# Output of a DFT surrogate (not simulated directly)

hexagonal BaNb3O6 in P63/mcm, No. 193 was studied in ML-HSE06, where its estimated band gap with spin-orbit coupling equals 0.2 eV.

monoclinic Rb3Y2CrTe6 in C2/m, No. 12 was studied in ML-r2SCAN+rVV10, where its estimated band gap with spin-orbit coupling equals 0.8 eV.

Within ML-HSE06, monoclinic NaAsSe2 in C2/c, No. 15 is found to have an estimated band gap with spin-orbit coupling of 1.6 eV.

Within ML-r²SCAN, tetragonal Y3Co2Ir in P4/mmm, No. 123 is found to have an estimated band gap with spin-orbit coupling of 0.0 eV.

Within ML-r2SCANh, tetragonal Ga32Sb8P23N in P-42m, No. 111 is found to have an estimated band gap with spin-orbit coupling of 1.0 eV.

Within ML-HSE06, trigonal Pr2HfAs2F4 in P-3m1, No. 164 (remark: 4f levels left out) is found to have an estimated band gap with spin-orbit coupling of 0.7 eV.

tetragonal Ti2Zn4InSn in P4/mbm, No. 127 was studied in ML-r²SCAN, where its estimated band gap with spin-orbit coupling equals 0.0 eV.

Within ML-r²SCAN, HfZr2Ni9 in P4/mmm is found to have an estimated band gap with spin-orbit coupling of 0.0 eV.

Within ML-HSE06, orthorhombic LaBiZnO4 in Pca21, No. 29 is found to have an estimated band gap with spin-orbit coupling of 3.1 eV.

orthorhombic ordered Mg4.5Zn2.5SiO9 in Pnma, No. 62 was studied in ML-HSE06, where its estimated band gap with spin-orbit coupling equals 4.7 eV.

NbV3O10 in P4 was studied in ML-r2SCAN+U, where its estimated band gap with spin-orbit coupling equals 1.7 eV.

orthorhombic Mn5Ir in Imm2, No. 44 was studied in ML-r²SCAN, where its estimated band gap with spin-orbit coupling equals 0.0 eV.